Machine-learning estimates, not calculations

estimated hybrid DFT (HSE06) gives Lu on Hf's site next to a vacancy of O in HfO2 in Pca21 (remark: shallow levels aren't counted) an E(0/−1) - E_VBM of 4.37 eV.
ML-hybrid DFT (HSE06) gives the Ge-B pair (Ge_Si–B_Si) in beta-carborundum a binding energy for n-type limit, EF = Ec (isolated defects minus complex) of 0 eV.
estimated hybrid DFT (HSE06) predicts that the Cu-Ge pair (Cu_i–Ge_Al) in alpha-aluminum(III) oxide has a binding energy for (Ge_Al–Cu_i) (q = 0) formed from Ge_Al (q = -1) + Cu_i (q = +1) (isolated defects minus complex) of 1.21 eV.
ML-predicted hybrid DFT (HSE06) gives the Ge–vacancy pair (V_Si–Ge_Si) in diamond cubic elemental silicon in Fd-3m a binding energy for (Ge_Si–V_Si) (q = +1) formed from Ge_Si (q = 0) + V_Si (q = +1) (isolated defects minus complex) of 0.5 eV.